Approximate values from a learned model for materials that may not exist (not calculations)

## Be2Zn2TeS3 (C2)
ML-r2SCAN+rVV10 and r2SCAN results
C13: 49 GPa

## InAgPS (I2_12_12_1)
ML-r²SCAN results
C13: 53 GPa

## In4Au3Cs (P4/mmm)
ML-r²SCAN results
C13: 32 GPa

## Pt2NiScDy (I-4m2)
ML-r²SCAN results
C13: 112 GPa

## Ni15Sc14Mg7Y3 (I4/m)
ML-r²SCAN results
C13: 65 GPa

## Sr2Al15Ir3Ru9Au2 (P1)
ML-r²SCAN results
C13: 79 GPa

## MgLa5Ge2B (Pm)
ML-r²SCAN results
C13: 28 GPa

## BiP (bismuth phosphide) (C2/m)
ML-r2SCAN+rVV10 results
C13: 18 GPa

## Mo6Cu4Zn6Al21Ti2 (C2/m)
ML-r²SCAN results
C13: 65 GPa

## Pd5Au7 (C2/m)
ML-r²SCAN results
C13: 137 GPa

## YHf7In6Sb2Os (I4mm)
ML-r²SCAN results
C13: 66 GPa

## CuPdCaAs2 (I-4m2)
ML-r²SCAN results
C13: 76 GPa